Surrogate-model predictions

Li occupying one Ga site with a single Y atom replacing Ga as its nearest neighbour in hexagonal GaN was studied in ML-predicted HSE06, where its reaction energy gain for Li_Ga(+1) + Y_Ga(0) → Li_Ga–Y_Ga(+1) equals 0.41 eV. Within estimated HSE06, the first-neighbour pair formed by Cu substituting for Zn and substitutional Cu on the Zn site in wurtzite ZnO (space group P63mc) is found to have a binding energy (Fermi level at the conduction band's bottom) of 0.22 eV. Within ML-predicted HSE06, interstitial O with one Cl atom in place of a host O atom as its nearest neighbour in A-La2O3 is found to have a binding energy of the complex formed via Cl_O(-1) + O_i(-2) → Cl_O–O_i(-3) of 0.57 eV. Zn occupying one B site with one Lu atom in place of a host B atom as its nearest neighbour in zinc-blende BAs was studied in ML-estimated HSE06, where its defect-pair binding energy for Lu_B(0) + Zn_B(+1) → Lu_B–Zn_B(+1) equals 0.26 eV.